Estimates, from a fitted model

Table. ML-estimated Debye temperature Θ_D [K].
Sb2Tl, 130
La3Co4In13, 240
PdTe₀.₇₃Bi₀.₂₇, 180
Zr₅NiB₂, 360
CaGeP, 350
cesium trifluorozincate, 270
tetragonal Ti₀.₉₆Hf₀.₀₄Pt₈ (I4/mmm), 270
tetragonal SmIr₂Ge₂ (P4/nmm), 240